Estimated by a model fitted to DFT

| Crystal | Space group | System | Method | Result |
|---|---|---|---|---|
| β-Ga2O3 | C2/m | Ca on Ga's site next to interstitial Fe | ML-estimated HSE | association energy (isolated defects minus complex) for Ca_{Ga}^{×} + Fe_{i}^{••} → (Ca_{Ga}-Fe_{i})^{••} 0.56 eV |
| zinc-blende GaAs | F-43m | Nb on Ga's site next to S on As's site | estimated HSE | association energy (isolated defects minus complex) for Nb_{Ga}^{•} + S_{As}^{•} → (Nb_{Ga}-S_{As})^{••} -0.2 eV |
| zinc-blende SiGe | - | Bi_{Ge}-Sb_{Ge} associate, chemically ordered alloy | ML-predicted HSE | association energy (isolated defects minus complex) for Bi_{Ge}^{•} + Sb_{Ge}^{•} → (Bi_{Ge}-Sb_{Ge})^{••} -0.32 eV |
| zinc-blende InP | F-43m | B on In's site next to Be on In's site | ML-HSE | association energy (isolated defects minus complex) for B_{In}^{×} + Be_{In}′ → (B_{In}-Be_{In})′ -0.16 eV |
| α-Al2O3 | - | Cl_{O}-Fe_{Al} associate | estimated HSE | association energy (isolated defects minus complex) for Cl_{O}′ + Fe_{Al}′ → (Cl_{O}-Fe_{Al})′′ 1.78 eV |
| hexagonal La2O3 | - | Mg_{La}-V_{O} associate | surrogate HSE | association energy (isolated defects minus complex) for Mg_{La}′ + V_{O}′′ → (Mg_{La}-V_{O})′′′ -0.15 eV |
| rutile TiO2 | No. 136 | Hf_{Ti}-V_{Ti} associate | ML-predicted HSE | association energy (isolated defects minus complex) for Hf_{Ti}^{×} + V_{Ti}^{×} → (Hf_{Ti}-V_{Ti})^{×} -0.01 eV |
| Si-I | - | complex of the Fe interstitial and the vanadium interstitial | ML-predicted HSE | association energy (isolated defects minus complex) for E_F at midgap 0.49 eV |
| monoclinic HfO2 | P21/c | Ti on Hf's site next to interstitial Co | ML-HSE | association energy (isolated defects minus complex) for Fermi level at the host's own trapped hole's level 0.28 eV |
| ceria (CeO2) | Fm-3m | Ca on Ce's site next to Sn on Ce's site | ML-predicted HSE | association energy (isolated defects minus complex) for Ca_{Ce}^{×} + Sn_{Ce}^{×} → (Ca_{Ce}-Sn_{Ce})^{×} 0.56 eV |
| cubic Y2O3 | No. 206 | N_{O}-Na_{i} associate | estimated HSE | association energy (isolated defects minus complex) for N_{O}^{×} + Na_{i}^{•} → (N_{O}-Na_{i})^{•} 0.13 eV |
| CuAu-I ordered InGaAs2 | P-4m2 | C on In's site next to Na on In's site, an ordered alloy | ML-estimated HSE | association energy (isolated defects minus complex) for neutral defects 1.44 eV |
| c-In2O3 | - | Co_{i}-F_{i} associate | surrogate HSE | association energy (isolated defects minus complex) for Co_{i}^{•} + F_{i}′ → (Co_{i}-F_{i})^{×} 0.64 eV |
| 4H-SiC | - | Na_{i}-O_{i} associate | ML-HSE | association energy (isolated defects minus complex) for neutral defects 0.73 eV |
| c-BAs | - | complex of Cu substituting for B and the H interstitial | ML-estimated HSE | association energy (isolated defects minus complex) for E_F at the VBM 0.79 eV |
| zincite (ZnO) | - | Ge_{Zn}-F_{i} associate | ML-estimated HSE | association energy (isolated defects minus complex) for neutral defects 2.82 eV |
| Si2N2O | Cmc21 | F on O's site next to Re on Si's site | surrogate HSE | association energy (isolated defects minus complex) for E_F at midgap 0.85 eV |
| monoclinic ZrO2 | - | Cl_{O}-In_{Zr} associate | ML-estimated HSE | association energy (isolated defects minus complex) for Cl_{O}^{•••} + In_{Zr}^{•} → (Cl_{O}-In_{Zr})^{••••} 1.16 eV |
| HfZrO4 | No. 7 | Ti_{Hf}-K_{i} associate, chemically ordered alloy | ML-predicted HSE | association energy (isolated defects minus complex) for Ti_{Hf}^{×} + K_{i}^{•} → (Ti_{Hf}-K_{i})^{•} 0.37 eV |
| zinc-blende GaSb | F-43m | Ti on Ga's site next to interstitial Cu | surrogate HSE | association energy (isolated defects minus complex) for neutral defects 0.06 eV |
| antiferrodistortive SrTiO3 | - | F_{O}-K_{i} associate | surrogate HSE | association energy (isolated defects minus complex) for neutral defects -0.08 eV |
| wurtzite GaN | No. 186 | Be_{Ga}-Se_{N} associate | surrogate HSE | association energy (isolated defects minus complex) for E_F at the CBM 1.24 eV |
| zinc-blende GaP | - | Se_{P}-Mn_{i} associate | estimated HSE | association energy (isolated defects minus complex) for E_F at the CBM 0.54 eV |
| rutile SnO2 | P42/mnm | Al on Sn's site next to C on Sn's site | ML-predicted HSE | association energy (isolated defects minus complex) for E_F at the VBM 0.91 eV |